ML estimates for known or invented materials.

ML-r2SCAN meta-GGA run on Ti6Sb2Mo [P-1] finished: elastic constant C11 = 210 GPa